According to ML-HSE06 + spin-orbit coupling, AlAs0.375Sb0.625/Al0.625Ga0.375As0.625Sb0.375 on In0.375Ga0.625As(001) (remark: this method failed a lab check) has an E_v(first layer) - E_v(second layer) of 0.10 eV. At the ML-HSE06 + spin-orbit coupling level, the GaAs0.5Sb0.5/gallium antimonide interface, coherently strained to (001)-oriented In0.09Ga0.91As (remark: this method failed a lab check) shows an E_v(first layer) - E_v(second layer) of -0.50 eV. According to ML-HSE06 + spin-orbit coupling, the Al0.5625Ga0.4375Sb/aluminum arsenide interface, coherently strained to (001)-oriented GaSb (remark: this method failed a lab check) has an E_v(first layer) - E_v(second layer) of 0.60 eV. At the ML-HSE06 + spin-orbit coupling level, the Cd0.5Mg0.5Te/Zn0.125Cd0.125Mg0.75Te interface, coherently strained to (001)-oriented CdTe (remark: this method failed a lab check) shows an E_v(first layer) - E_v(second layer) of 0.14 eV. At the ML-HSE06 + spin-orbit coupling level, the In0.25Ga0.75As0.8125P0.1875/ZnS0.0625Se0.375Te0.5625 interface, coherently strained to (001)-oriented GaAs (remark: this method failed a lab check) shows an E_v(first layer) - E_v(second layer) of 0.09 eV. According to ML-HSE06 + spin-orbit coupling, the Hg0.6875Cd0.3125Te/Zn0.4375Cd0.5625Te interface, coherently strained to (001)-oriented CdTe (remark: this method failed a lab check) has an E_v(first layer) - E_v(second layer) of 0.26 eV. According to ML-HSE06 + spin-orbit coupling, In0.0625Al0.875Ga0.0625As/In0.125Al0.875P on Hg0.1875Mg0.8125S(001) (remark: this method failed a lab check) has an E_v(first layer) - E_v(second layer) of 0.41 eV. At the ML-HSE06 + spin-orbit coupling level, In0.1875Ga0.8125P/In0.4375Ga0.5625P on GaAs(001) (remark: this method failed a lab check) shows an E_v(first layer) - E_v(second layer) of 0.10 eV. At the ML-HSE06 + spin-orbit coupling level, the Zn0.5Cd0.5S0.1875Se0.5625Te0.25/InP0.875Sb0.125 interface, coherently strained to (001)-oriented AlAs0.4375Sb0.5625 (remark: this method failed a lab check) shows an E_v(first layer) - E_v(second layer) of -0.39 eV. According to ML-HSE06 + spin-orbit coupling, the In0.1875Al0.3125Ga0.5As/ZnS0.5Se0.5 interface, coherently strained to (001)-oriented In0.125Al0.875As (remark: this method failed a lab check) has an E_v(first layer) - E_v(second layer) of 0.89 eV. According to ML-HSE06 + spin-orbit coupling, the AlAs0.125P0.75Sb0.125/Si0.46875Ge0.53125 interface, coherently strained to (001)-oriented Si0.75Ge0.25 (remark: this method failed a lab check) has an E_v(first layer) - E_v(second layer) of -0.70 eV. According to ML-HSE06 + spin-orbit coupling, the indium arsenide/GaAs0.25Sb0.75 interface, coherently strained to (001)-oriented InP (remark: this method failed a lab check) has an E_v(first layer) - E_v(second layer) of -0.48 eV. According to ML-HSE06 + spin-orbit coupling, GaP0.375Sb0.625/Al0.25Ga0.75As on InP(001) (remark: this method failed a lab check) has an E_v(first layer) - E_v(second layer) of 0.37 eV. According to ML-HSE06 + spin-orbit coupling, In0.875Al0.125As/Al0.8125Ga0.1875As0.375Sb0.625 on InP(001) (remark: this method failed a lab check) has an E_v(first layer) - E_v(second layer) of -0.17 eV. According to ML-HSE06 + spin-orbit coupling, the In0.125Al0.875As/In0.0625Ga0.9375As interface, coherently strained to (110)-oriented GaAs0.8125Sb0.1875 (remark: this method failed a lab check) has an E_v(first layer) - E_v(second layer) of -0.50 eV. At the ML-HSE06 + spin-orbit coupling level, the Al0.25Ga0.75As/ZnS0.375Se0.625 interface, coherently strained to (110)-oriented GaAs (remark: this method failed a lab check) shows an E_v(first layer) - E_v(second layer) of 1.00 eV. At the ML-HSE06 + spin-orbit coupling level, the Zn0.375Cd0.625Se/Zn0.25Cd0.1875Mg0.5625S0.375Se0.625 interface, coherently strained to (001)-oriented GaSb (remark: this method failed a lab check) shows an E_v(first layer) - E_v(second layer) of 0.47 eV. At the ML-HSE06 + spin-orbit coupling level, the In0.8125Ga0.1875As/Hg0.3125Zn0.6875Se0.1875Te0.8125 interface, coherently strained to (001)-oriented GaSb (remark: this method failed a lab check) shows an E_v(first layer) - E_v(second layer) of 0.01 eV. According to ML-HSE06 + spin-orbit coupling, the Hg0.0625Mg0.9375S0.6875Se0.3125/gallium arsenide interface, coherently strained to (001)-oriented GaAs (remark: this method failed a lab check) has an E_v(first layer) - E_v(second layer) of -1.90 eV. At the ML-HSE06 + spin-orbit coupling level, In0.6875Ga0.3125As/InAs0.75Sb0.25 on GaSb(001) (remark: this method failed a lab check) shows an E_v(first layer) - E_v(second layer) of -0.17 eV. According to ML-HSE06 + spin-orbit coupling, the ZnS0.25Se0.625Te0.125/ZnS0.375Se0.625 interface, coherently strained to (001)-oriented GaAs (remark: this method failed a lab check) has an E_v(first layer) - E_v(second layer) of 0.30 eV. According to ML-HSE06 + spin-orbit coupling, the In0.375Ga0.625As0.125Sb0.875/In0.625Al0.1875Ga0.1875As interface, coherently strained to (001)-oriented InP (remark: this method failed a lab check) has an E_v(first layer) - E_v(second layer) of 0.99 eV. At the ML-HSE06 + spin-orbit coupling level, the ZnS0.6875Te0.3125/In0.4375Al0.125Ga0.4375P interface, coherently strained to (110)-oriented Ge (remark: this method failed a lab check) shows an E_v(first layer) - E_v(second layer) of -0.06 eV. According to ML-HSE06 + spin-orbit coupling, the indium antimonide/GaAs0.5Sb0.5 interface, coherently strained to (110)-oriented InP (remark: this method failed a lab check) has an E_v(first layer) - E_v(second layer) of 0.83 eV.